Surrogate-model predictions

ML-estimated HSE06 gives Ga on the P site paired with a H atom at an interstitial site in zinc-blende InP a binding energy of the complex formed via Ga_P(-1) + H_i(+1) → Ga_P–H_i(0) of 1.06 eV.

ML-predicted HSE06 predicts that B on Ga's site next to Na on Ga's site in zinc-blende GaAs has a neutral binding energy of 0.36 eV.

ML-predicted HSE06 gives a complex of substitutional As on the O sublattice and a Mn interstitial in polar orthorhombic HfO2 an energy released by the reaction As_O(+5) + Mn_i(+3) → As_O–Mn_i(+8) of -1.77 eV.

ML-predicted HSE06 gives Sr on Ga's site next to interstitial O in beta-Ga2O3 (C2/m) a binding energy (positive if they attract) (between neutral defects) of 1.59 eV.

surrogate HSE06 gives a complex of a C_Si substitution and a lithium atom at an interstitial site in alpha-quartz SiO2 (P3221) a reaction energy gain for C_Si(+1) + Li_i(+1) → C_Si–Li_i(+2) of -0.51 eV.

ML-predicted HSE06 gives a nearest-neighbor pair of Pd in place of one Si atom and Au substituting for Si in diamond cubic Si a Fermi-level-dependent binding energy at the conduction band's bottom of 1.37 eV.

ML-predicted HSE06 gives a single Sc atom replacing Zn with an extra C atom between lattice sites as its nearest neighbour in wurtzite ZnO (P63mc) a binding energy with pair and constituents neutral of 0.27 eV.

estimated HSE06 gives the Li-on-Be substitution and Ti on the Be sublattice on neighbouring sites in wurtzite BeO (P63mc) an energy released by the reaction Li_Be(-1) + Ti_Be(+1) → Li_Be–Ti_Be(0) of 0.75 eV.

ML-predicted HSE06 gives the Cl_C-F_C pair in 4H-SiC (P63mc) a complex binding energy with E_F at mid-gap of 0.32 eV.

surrogate HSE06 gives the Y_B substitutional defect and the B monovacancy on neighbouring sites in c-BN a stabilization energy of the pair in Y_B(0) + v_B(-3) → Y_B–v_B(-3) of 1.58 eV.

ML-estimated HSE06 predicts that a complex of an extra, interstitial Cr atom and an O interstitial in wurtzite GaN has a binding energy (positive if they attract) (Cr_i(+2) + O_i(0) → Cr_i–O_i(+2)) of 1.04 eV.

surrogate HSE06 gives B at a site normally held by Si directly beside substitutional Ge on the Hf site in HfSiO4 (I41/amd) a Fermi-level-dependent binding energy at the conduction band's bottom of -0.45 eV.

ML-estimated HSE06 predicts that interstitial oxygen beside arsenic at an oxygen site in monoclinic ZrO2 has a complex binding energy for total charge -3 of 0.05 eV.

ML-estimated HSE06 gives the 1NN complex of Hf occupying one Zn site with Sn substituting for Ga in InGaZnO4 (P2/m) (an ordered alloy) a fixed-charge binding energy for Hf_Zn(+2) + Sn_Ga(+1) → Hf_Zn–Sn_Ga(+3) of -0.56 eV.

ML-estimated HSE06 gives C on O's site next to interstitial Cl in α-Al2O3 a fixed-charge binding energy (q = +2) of 2.76 eV.

ML-estimated HSE06 predicts that Ga on the N site paired with Ti on the Al site in wurtzite AlN has a stabilization energy of the pair in Ga_N(-2) + Ti_Al(0) → Ga_N–Ti_Al(-2) of 1.03 eV.

surrogate HSE06 gives the V_O-Li_i complex in hexagonal La2O3 (P-3m1) a binding energy of the pair in charge state +2 of -0.06 eV.

estimated HSE06 gives Sr on the La sublattice and Y substituting for La on neighbouring sites in rhombohedral perovskite LaAlO3 a binding energy (Fermi level at the conduction band's bottom) of -0.01 eV.

ML-predicted HSE06 predicts that the nearest-neighbour configuration of Ti occupying one Hf site and Cu at a site normally held by Hf in Hf0.5Zr0.5O2 in hafnia's polar orthorhombic form, with Hf and Zr in alternate (001) planes has a binding energy of the complex formed via Cu_Hf(+1) + Ti_Hf(0) → Cu_Hf–Ti_Hf(+1) of 0.39 eV.

ML-HSE06 predicts that a complex of a Be_Zn substitution and antimony at a zinc site in zinc-blende ZnTe has a defect-pair binding energy for Be_Zn(0) + Sb_Zn(+1) → Be_Zn–Sb_Zn(+1) of 0.19 eV.

estimated HSE06 predicts that the nearest-neighbour configuration of Ti on the Ge sublattice and the Li_i defect in quartz-type GeO2 has a binding energy associated with Ti_Ge(0) + Li_i(+1) → Ti_Ge–Li_i(+1) of 0.09 eV.

ML-predicted HSE06 gives F substituting for S immediately neighbouring the As_Mo substitutional defect in 2H-MoS2 a binding energy, neutral complex from neutral partners of 1.39 eV.

ML-predicted HSE06 predicts that the first-neighbour pair formed by the In_Ge substitutional defect and a single Cl atom replacing Ge in germanium has a binding energy with pair and constituents neutral of 1.84 eV.

ML-predicted HSE06 predicts that Cl on O's site next to Ga on Si's site in orthorhombic Si2N2O has a fixed-charge binding energy for Cl_O(+1) + Ga_Si(-1) → Cl_O–Ga_Si(0) of 1.45 eV.